Estimates from a network trained on simulations for possibly hypothetical materials (not simulated directly).

At the ML-r²SCAN level, TiTaNiPd(100) surface (space group P4mm, No. 99) shows a ΔE_H* (r2SCAN) of -0.99 eV.
At the ML-r2SCAN+rVV10 with HSE06 band edges level, cubic InAs(110)/InSe(0001) [P63/mmc] shows a valence band step from InSe to InAs of 0.65 eV.
At the ML-GGA-PBEsol level, La4Y2Nb3Rh3(001) surface (space group P4mm, No. 99) shows an E_vac − EF of 2.68 eV.
According to ML-r2SCAN+rVV10, Cmcm ZrSi2(001) on P21/m HfSe3(001) (remark: this method failed a lab check) has a work of separation of 0.77 J m⁻².
At the ML-r2SCAN+rVV10 with HSE06 band edges level, tetragonal Sr2TiO4(001)/tetragonal AlInP2(100) [zincblende (110)] shows a valence band step from AlInP2 to Sr2TiO4 of -2.38 eV.
According to ML-r²SCAN, ZrFeRuIn (space group F-43m, No. 216) has an intraband plasma frequency of 2.47 eV.
At the ML-r²SCAN level, NiV/amorphous ZrO2 (remark: a learned potential made the glass; this method failed a lab check) shows a metal gate effective work function of 4.14 eV.
According to ML-r2SCAN+rVV10 with HSE06 band edges, Immm V3B4(001) on I4/mmm Ba3In2O6(001) (remark: this method failed a lab check) has a Schottky barrier height for electrons of -0.48 eV.
At the ML-r²SCAN level, Ba3Ca2Sb5Cl5O10 (space group Cm) (remark: without LO-TO splitting) shows a highest optical phonon frequency at Γ of 717 cm^-1.
At the ML-r2SCAN+rVV10 level, cubic Ir(111) on tetragonal Bi2O2Se(103), coincidence cell 2 (remark: this method failed a lab check) shows a work of separation of 1.70 J m⁻².
According to ML-r2SCAN+rVV10 with HSE06 band edges, Ni incorporated on the W sublattice in ordered W0.5Mo0.5S2 (space group Cmm2, No. 35) (remark: further charges may be stable) has a (0/-) level relative to the valence band maximum of 0.59 eV.
According to ML-DD-RSH-CAM, Se on S's site in AgAlSi2S6 (space group C2/c) (remark: further charges may be stable) has a (0/-) level relative to the valence band maximum of 3.40 eV.